These notes report only estimates from a machine-learned model of what the named methods would give, not calculations or measurements. Some random noise has been added.

Estimated r2SCAN relaxed work of separation for Cu (111) on Zr-terminated ZrB2 (0001) with 1.3e15 Cl atoms per square centimetre trapped beneath the film (remark: not checked against measurements): 0.33 J/m^2.
Applied to Ti-terminated Ti2SC (0001) coated with Cu (111), with Cl at a coverage of 2/3 ML at the boundary (remark: not checked against measurements), estimated r2SCAN gives the work of adhesion (energy per area to part the interface into relaxed surfaces, leaving the impurity where the energy is lower) as 0.38 J/m^2.
For Pd (111) deposited over an amount of F equivalent to 0.14 ML on Mo2C (101) (remark: this method has passed no lab check, and failed one on pairs that react), the work of separation (relaxed, with the impurity staying on whichever surface gives the lower energy) expected from estimated r2SCAN+rVV10 is about 2.6 J/m^2.
In the case of the TiN (001)-on-HfSi (111) interface carrying 7.3 Cl atoms per square nanometre (remark: not checked against measurements), the relaxed adhesion energy (work per area to split the interface, minimized over which surface keeps the impurity) from estimated r2SCAN is 0.4 J/m^2.
Entry for the TiAl (101)/Hf-terminated SrHfO3 (101) boundary decorated with 13.6 atoms/nm² of Zr (remark: this method failed a lab check: a work of adhesion's change between two substrates): estimated r2SCAN+rVV10 relaxed interfacial work of separation = 2.07 J/m^2.
System: Cu (001)/TaN-terminated Ta2N (-12-11) with Cl impurities at 7.8e14 cm⁻² between film and substrate (remark: this method has passed no lab check, and failed one on pairs that react); functional: estimated r2SCAN+rVV10; work of adhesion (energy per area to part the interface into relaxed surfaces, leaving the impurity where the energy is lower): 0.35 J/m^2.
Method: estimated r2SCAN+rVV10; property: relaxed work of adhesion; structure: Au (001) bonded to Pd2Si (0001) with 0.23 ML of F in between (remark: this method has passed no lab check, and failed one on pairs that react); value: 1.9 J/m^2.
At the estimated r2SCAN level, the relaxed film-substrate work of separation for TiB (210) covered first with N at a dose of 1.0e15 cm^-2 and then with NiAl (110) (remark: not checked against measurements) is 1.4 J/m^2.
With estimated r2SCAN+rVV10, the film-substrate work of separation (including relaxation, with the impurity remaining on the surface where it is more stable) for the interface between Ni (111) and Y2SiO5 (-111) containing O impurities at 9.2e14 cm⁻² (remark: this method failed a lab check: a work of adhesion's change between two substrates) is 1.2 J/m^2.
With exchange and correlation described by estimated r2SCAN, the work of adhesion (energy per area to part the interface into relaxed surfaces, leaving the impurity where the energy is lower) for Cd (0001) on V-terminated SrVO3 (001) with a sheet density of 1.1e15 H atoms per cm² where the two meet (remark: not checked against measurements) is 0.1 J/m^2.
For a system consisting of Ag (111) deposited over 14.1 N atoms per square nanometre on rutile-type GeO2 (101) (remark: this method failed a lab check: a work of adhesion's change between two substrates), the estimated r2SCAN+rVV10 relaxed adhesion energy (work per area to split the interface, minimized over which surface keeps the impurity) is 0.3 J/m^2.
This section concerns an overlayer of Co (0001) on La2SiO5 (100) with H at 0.70 monolayer coverage at the buried interface (remark: not checked against measurements), whose work of adhesion (energy per area to part the interface into relaxed surfaces, leaving the impurity where the energy is lower) in estimated r2SCAN is 0.27 J/m^2.
Evaluating the relaxed interfacial work of separation for the Mo (110)/LaScO3 (010) interface with S at a dose of 1.1e15 cm^-2 (remark: this method failed a lab check: a work of adhesion's change between two substrates) with estimated r2SCAN+rVV10 gives about 0.7 J/m^2.
Checked the estimated r2SCAN+rVV10 work of separation (relaxed, with the impurity staying on whichever surface gives the lower energy) for Mg (0001) on LaB6 (111) with O at a dose of 4.2e14 cm^-2 where the two meet (remark: this method has passed no lab check, and failed one on pairs that react) and got 0.93 J/m^2.
